Crystal; Space group; System; Method; Remark; Result
LiInSe; Pca21; temperature: 300; ML-r2SCAN+rVV10; -; average LTC at 300 K excluding isotope scattering, from r2SCAN Boltzmann transport calculations 1.36 W/m·K
PtSi(101)/BaZrO3(100) stack, coincidence cell 2; -; -; ML-r2SCAN+rVV10 with HSE06 band edges; this method failed a lab check; n-type barrier height 1.53 eV
Ba5Sr2Mn4Fe2O16; Pbam; strontium vacancy (Vac_{Sr}) diffusion, ion charge: 1, path: the easiest; ML-r2SCAN+U on a learned potential's paths; -; migration energy barrier 2.68 eV
crystalline Ti3Ag on amorphous ZrO2; -; -; ML-DFT-r2SCAN; a learned potential made the glass; unrelaxed work of adhesion 4.22 J m⁻²